* monoclinic BLiTa (C2/m): ML-r2SCAN ΔHf -0.33 eV atom⁻¹